# ML estimates

Q: What does an ML model of a learned potential give for Si0.94Sc0.06OxNy glass (N/(N+O) = 0.17)?
A: The ρ is 2.45 g/cm³.

Task: estimate the ML model of the study of adsorption in HSE06+D4 (starting from r2SCAN's structures) result for the (110) face of CaGeS7Sc5Y2 (P4mm).
Answer: HSE06-D4 adsorption energy of CH3 0.50 eV

Q: What does ML-r2SCAN+rVV10 with HSE06 band edges give for the CaZn2P2(0001)/CuGaSe2(110) heterointerface?
A: The band offset VBM(CaZn2P2) − VBM(CuGaSe2) is 0.19 eV.

Task: estimate the ML-r2SCAN with HSE06 band edges result for the phosphorus vacancy in Cd2GeP4Si (I-4) (in the growth that favours it most) (remark: further charges may be stable).
Answer: formation energy with the Fermi level at midgap 2.01 eV

Task: estimate the ML-r2SCAN meta-GGA result for an amorphous SiO2/HfO2 stack with an oxide layer whose cations are 50% indium and 50% magnesium (remark: a learned potential made the glass; this method failed a lab check; the HfO2 is largely crystalline).
Answer: Vth shift -0.270 V

Task: estimate the ML-r2SCAN+rVV10 result for CaCl6LaRb (C2/m).
Answer: hole mass 7.7 m₀

Q: What does ML-r2SCAN meta-GGA give for the (013) face of HfNb2Ru (Immm)?
A: The surface energy is 2.62 J/m2.

Task: estimate the ML-r2SCAN meta-GGA result for BFeO5Sr2 (P21/m).
Answer: formation energy per atom -2.71 eV atom⁻¹

Task: estimate the ML-PBE0 result for C4Mg6O7Si4 (P-3m1).
Answer: ion-clamped dielectric constant 3.99

Q: What does ML-HSE06 hybrid DFT give for GeHf53 (F-43m)?
A: The predicted band gap is 0.00 eV.

Q: What does ML-r2SCAN+rVV10 give for C2/m MgV2O6(10-1) on Imm2 Cu2GeTe3(010) (remark: this method failed a lab check)?
A: The W_sep is 0.23 J/m2.

Task: estimate the ML-r2SCAN meta-GGA result for the Al3Cu–amorphous HfSiO4 interface (remark: a learned potential made the glass; this method failed a lab check).
Answer: effective gate work function φm,eff 3.90 eV

Q: What does ML-r2SCAN+rVV10 give for BiGeO3 (P-31m) (temperature: 300)?
A: The isotropic average of the lattice thermal conductivity tensor at 300 K without isotopic disorder (phonon Boltzmann equation, r2SCAN meta-GGA) is 5.5 W/(m K).

Q: What does ML-r2SCAN meta-GGA give for ScSnTe2 (R-3m)?
A: The bulk modulus B is 45.7 GPa.

Q: What does ML-r2SCAN meta-GGA give for Bi5F20Na2Rb3 (Pnma)?
A: The predicted band gap is 5.07 eV.

Task: estimate the ML-r2SCAN+rVV10 result for MnRb4Te4 (I-42m).
Answer: bulk modulus B 15.4 GPa

Q: What does ML-r2SCAN+rVV10 give for the (111) surface of In3SbSe3 (Pnma)?
A: The ionization energy is 5.38 eV.

Q: What does an ML model of the study of adsorption in HSE06 (starting from r2SCAN's structures) give for the (110) face of Hg2MgZr (Fm-3m)?
A: The ΔE_ads(CO) at the HSE06 level is -1.99 eV.

Task: estimate the ML-r2SCAN meta-GGA result for Cs3GdO6Sc2 (C2/m).
Answer: average electron effective mass 0.58 m₀

Task: estimate the ML-r2SCAN meta-GGA result for amorphous Al70Si30 oxynitride with 17% N (remark: a learned potential made the glass).
Answer: predicted band gap including tail states 3.54 eV

Task: estimate the ML-r2SCAN meta-GGA result for the (100) surface of PdZn3 (Pm-3m).
Answer: work function 4.23 eV

Task: estimate the ML-r2SCAN+U result for F4GaK (P2/c).
Answer: formation energy per atom -3.05 eV atom⁻¹

Q: What does ML-HSE06 hybrid DFT give for Bi4SeS5 (C2/m)?
A: The predicted band gap is 0.85 eV.

Q: What does ML-r2SCAN meta-GGA give for the crystalline Ti3TaN4–amorphous Al2O3 interface, with 7 O/nm² at the interface (remark: a learned potential made the glass)?
A: The W_sep (unrelaxed) is 4.07 J/m2.